Estimated by a model fitted to DFT

{"compound": "monoclinic gallia", "system": "tungsten-calcium pair (W_Ga–Ca_Ga)", "method": "estimated DFT-HSE06", "pairing energy (positive means attraction) for neutral defects [eV]": 3.29}
{"compound": "zinc(II) oxide", "system": "nitrogen-sodium pair (N_i–Na_Zn)", "method": "surrogate DFT-HSE06", "pairing energy (positive means attraction) for E_F at midgap [eV]": 0.86}
{"compound": "HfO2", "space_group": "Pca21", "system": "Lu on Hf's site next to a vacancy of O", "method": "estimated DFT-HSE06", "remark": "shallow levels aren't counted", "trap level E_t − E_v (+/0) [eV]": 3.94}
{"compound": "3C-carborundum", "space_group": "F-43m", "system": "copper-vacancy pair (Cu_i–V_Si)", "method": "ML-estimated DFT-HSE06", "remark": "shallow levels aren't counted", "trap level E_t − E_v (+/0) [eV]": 0.28}